# Estimates from a network trained on simulations for real and hypothetical materials

Formula	Space group	Theory	Shear modulus μ [GPa]
tetragonal PbNa6O5	I4mm	ML-r2SCAN meta-GGA	35.3